Formula  Space group  Theory  Remark  Result
monoclinic In$_5$FrSe$_8$  C2/m  ML-DFT (r2SCAN)  -  electron effective mass 0.16 electron masses
K2MoO4  I4/mmm  ML-DFT (r2SCAN)  -  electronic permittivity 3.8
KNb0.5Sb0.5O3/La0.5Y0.5ScO3 on BaSnO3(001)  -  an ML model of a dielectric-dependent hybrid + SOC  this method failed a lab check  electron barrier from the first layer into the second 2.2 eV
orthorhombic CdLuCsSe$_3$  Cmcm  ML-hybrid DFT (HSE06)  -  predicted band gap 3.0 eV
In$_{0.5}$Al$_{0.25}$Ga$_{0.25}$As–AlAs$_{0.75}$P$_{0.25}$ heterointerface, strained to InP (001)  -  ML-HSE06 + SOC  this method failed a lab check  electron barrier from the first layer into the second 0.2 eV
monoclinic Sn$_3$MgNaCs$_3$Br$_{12}$  C2  ML-DFT (r2SCAN)  -  electronic permittivity 4.3
W3Zr on amorphous SiO2  -  ML-DFT (r2SCAN)  a learned potential made the glass; this method failed a lab check  effective work function 3.9 eV
c-BN(001) covered by Sc$_3$CoC$_4$  -  ML-r2SCAN with HSE06 band edges  this method failed a lab check  electron barrier 3.1 eV